ML-DFT-r2SCAN predicts that orthorhombic Y2Pd3Pt3 [Pmmm] has a shear modulus G of 64 GPa.
ML-HSEsol gives orthorhombic Ca4Y6O13 [Iba2] an estimated electronic band gap of 4.80 eV.